Surrogate-model predictions for real and hypothetical materials.

With ML-HSE06+SOC, we obtain for In0.25Al0.0625Ga0.6875As/AlAs0.5625P0.4375 on InP(001) (remark: this method failed a lab check) a valence band discontinuity ΔEv (positive if higher in In₀.₂₅Al₀.₀₆₂₅Ga₀.₆₈₇₅As) of 0.53 eV.

With ML-r²SCAN, we obtain for NaMg₂AlSe₄ in Pmn2₁ an ion-clamped dielectric constant (r²SCAN) of 4.18.

With ML-r2SCAN+rVV10 with HSE06 band edges, we obtain for Si on Al's site in AgCd2AlTe4 in I-42m (remark: further charges may be stable) a (-1/0) thermodynamic transition level above the valence band edge of 1.60 eV.

Calculations on K12AsP3 in I4/m with ML-r2SCAN and r2SCAN+rVV10 yield a high-frequency dielectric constant of 5.91.

Calculations on CoIrSb₅P in C2/m with ML-r²SCAN yield an incompressibility of 107 GPa.

Calculations on the (11-20) face of copper chromium diselenide (CuCrSe₂) in R3m with ML-r²SCAN yield an ionization potential (IP) of 5.19 eV.

With ML-r²SCAN, we obtain for the (1 1 2) face of MnTi₃ in I4/mmm a H adsorption energy (r2SCAN) of -1.24 eV.

With ML-r2SCAN+rVV10, we obtain for Cd(NO₃)₂·4H₂O in Fdd2 a hole effective mass mp* of 18.9 m_0.

With ML-r2SCAN+rVV10, we obtain for C8H9BrF3NO in P1 a G of 5.2 GPa.

With ML-r²SCAN, we obtain for Na-doped Ta at 800 K a free energy of grain boundary segregation of -1.00 eV.

With ML-r²SCAN, we obtain for CaSiO₂ in Imma a G of 51 GPa.

With ML-r²SCAN, we obtain for ordered Cs₀.₃₇₅K₀.₁₂₅Na₁.₅Te₀.₅S₂.₅ in Pnnm (at 300 kelvin) an isotopically pure lattice thermal conductivity of 0.57 W/m-K.

Calculations on the (0 1 0) face of GeTeS in Cc with ML-r2SCAN+rVV10 yield an E_surf of 0.40 J/m^2.

Calculations on RbTeF₅ in Pbcm with ML-r²SCAN yield a static dielectric constant ε0 of 5.75.

Calculations on a-SiMgYOx (Si:Mg:Y = 80:11:9) with ML-HSE (remark: a learned potential made the glass) yield an estimated Eg including tail states of 5.84 eV.

With ML-r²SCAN, we obtain for the (0 0 1) face of Zn₃Sb₂Se₈ in I-4m2 an E_surf of 0.24 J/m^2.

Calculations on Sr2La2O5 in C2/m with ML-r2SCAN+U and HSE06 yield a static dielectric constant ε0 of 18.7.

Calculations on Hf₂Si₃S in Cmcm with ML-r²SCAN yield an ωp of 3.24 eV.

With ML-r²SCAN, we obtain for MgZrIr in Pnma an average linear thermal expansivity at T = 300 K of 9.4 ×10⁻⁶ K⁻¹.

Calculations on the junction between ZnₓCd₁₋ₓSe (x = 0.3125) and CdₓMg₁₋ₓSe (x = 0.3125), strained to GaSb (110) with ML-HSE06+SOC (remark: this method failed a lab check) yield a conduction band discontinuity ΔEc (positive if higher in Cd₀.₃₁₂₅Mg₀.₆₈₇₅Se) of 0.65 eV.

With ML-HSE06+SOC, we obtain for the junction between ZnₓCd₁₋ₓSe (x = 0.625) and In₀.₃₁₂₅Al₀.₅₆₂₅Ga₀.₁₂₅P, strained to GaAs (001) (remark: this method failed a lab check) a conduction band discontinuity ΔEc (positive if higher in In₀.₃₁₂₅Al₀.₅₆₂₅Ga₀.₁₂₅P) of 0.35 eV.

With ML-r²SCAN, we obtain for ordered CoGe₀.₅Si₀.₅ in Pmn2₁ a G of 104 GPa.

Calculations on Bi₆S₂Te₄Se₃ in C2/m with ML-r2SCAN+D4 yield a G of 16.4 GPa.

Calculations on amorphous tantalum yttrium oxynitride (Ta₀.₇₁Y₀.₂₉O₁.₅₅₃N₀.₄₃₈) with ML-r²SCAN (remark: a learned potential made the glass) yield a total dielectric constant (electronic + ionic) of 21.9.

With ML-GW (G₀W₀@r2SCAN), we obtain for BiInTeO₆ in P321 an estimated Eg of 3.77 eV.

Calculations on TiN(001) on SrO-ended SrTiO3(001) (cubic perovskite structure) with ML-r2SCAN+rVV10 with HSE06 band edges yield a ΦBn of 0.08 eV.

Calculations on the (11-20) surface of CaZn4S5 in P3m1 with ML-r²SCAN yield an ionization potential (IP) of 5.65 eV.

With ML-r²SCAN, we obtain for the (3 1 1) face of Ca₂Pd in Fd-3m an E_vac − EF of 2.80 eV.

Calculations on the (1 0 0) face of CsUVO₆ in Pmn2₁ (from the bulk band edges) with ML-HSE yield an ionization potential (IP) of 7.01 eV.

Calculations on the interface between Mg₀.₇Si₀.₃O₁.₃ and 4H-SiC with ML-r2SCAN with hybrid band edges (remark: a learned potential made the glass; this method failed a lab check) yield an electron tunneling barrier of 1.07 eV.

Calculations on Ti₃Se₃S in Cm with ML-HSE yield a formation energy of -1.45 eV atom⁻¹.

Calculations on amorphous SiO₂/HfO₂ with a dipole layer of Tm oxide with ML-r²SCAN (remark: a learned potential made the glass; this method failed a lab check; the HfO2 is largely crystalline) yield a change in threshold voltage of -0.244 V.